These calculated values have been blurred a little, so none is exact.

Using approximate r²SCAN, we find that the trap level Et − Ev (-1/-3) for hafnium-site magnesium neighboring hafnium-site yttrium in monoclinic hafnium dioxide is 1.0 eV.
The approximate r²SCAN number for the trap level Et − Ev (0/-2) of a vacancy of As next to a vacancy of Ga in zinc-blende GaAs (F-43m) is about 0.49 eV.
The table lists the approximate HSE06 trap level Et − Ev (+3/+2) for Mg on Hf's site next to N on O's site in HfO2 (Pca21) as 1.48 eV.
Next is hafnium-site strontium neighboring hafnium-site strontium in ordered Hf₀.₅Zr₀.₅O₂ (Pc, alloy with ordered site occupancy) (remark: the host may rearrange around Sr_Hf–Sr_Hf(0)), where approximate r²SCAN puts the trap level Et − Ev (0/-2) at about -0.24 eV.
The trap level Et − Ev (+2/0) for nitrogen-site carbon neighboring a silicon-on-nitrogen antisite in beta-silicon nitride (remark: the host may rearrange around C_N–Si_N(+2)), according to approximate r²SCAN, is 0.36 eV.
For reference, the approximate PBE0 trap level Et − Ev (-1/-2) for C on O's site next to Y on Hf's site in HfO2 (Pca21) is 3.86 eV.
Approximate r²SCAN | oxygen-site nitrogen neighboring zirconium-site silicon in monoclinic zirconium oxide | trap level Et − Ev (+3/+2) | about 1.18 eV
Estimated trap level Et − Ev (0/-1) for a boron-on-nitrogen antisite neighboring a boron-on-nitrogen antisite in h-boron nitride (approximate HSE06): about 3.8 eV.
For hafnium-site zirconium neighboring a vacancy on the oxygen sublattice in polar orthorhombic hafnium dioxide (Pca2₁), we find the approximate PBE0 trap level Et − Ev (0/-1) to be 5.64 eV.
With exchange and correlation described by approximate r²SCAN, the trap level Et − Ev (+2/0) for an arsenic substitutional neighboring an interstitial chlorine atom in silicon is about 0.22 eV.
When tin-site aluminum neighboring tin-site aluminum in rutile stannic oxide (P4₂/mnm) is treated with approximate HSE06, the trap level Et − Ev (-1/-2) is 2.0 eV.
Property: trap level Et − Ev (+1/0); system: C on Ga's site next to a vacancy of N in wurtzite GaN (P63mc) (remark: C_Ga–v_N can rearrange into a lower defect); approximate r²SCAN value: 2.27 eV.
